Compound  Symmetry  Functional  Mean phonon frequency [cm-1]
Ba2PbO4  P-1  ML-DFT-r2SCAN  229